ML estimates for possibly hypothetical materials.

According to ML-r²SCAN and HSE06, Rb3Gd(PO4)2 [P21/m] has a total IR intensity of 7949 km/mol.

At the ML-r²SCAN level, holmium niobate (HoNbO₄) [C2/c, #15] shows a total IR intensity of 6301 km/mol.

At the ML-r²SCAN+rVV10 and r²SCAN level, AlSeS₅ [P1, #1] shows a total IR intensity of 1131 km/mol.

According to ML-r²SCAN+U and HSE06, Mn2SiO4 [Pnma] has a total IR intensity of 4407 km/mol.

According to ML-r²SCAN+U and HSE06, Ca2MgO3 [P-3m1] has a total IR intensity of 4007 km/mol.

According to ML-r²SCAN+rVV10 and r²SCAN, BaGa₂Se₂S₂ [Cccm, #66] has a total IR intensity of 1754 km/mol.

According to ML-r²SCAN, BaCuYS₃ [Cmcm, #63] has a total IR intensity of 2257 km/mol.

At the ML-r²SCAN level, Mg₃In₂S₆ [R3, #146] shows a total IR intensity of 3739 km/mol.

At the ML-r²SCAN level, K₃Au₃P₂ [R3̄m, #166] shows a total IR intensity of 1059 km/mol.

According to ML-r²SCAN+U and HSE06, Cd₂Te₃O₈ [C2/c, #15] has a total IR intensity of 9185 km/mol.

According to ML-r²SCAN+U and HSE06, Ni₃PSe₄NO₁₀ [Pna2₁, #33] has a total IR intensity of 11892 km/mol.

According to ML-r²SCAN, Mg₃ZnGe₅O₁₄ [P321, #150] has a total IR intensity of 14125 km/mol.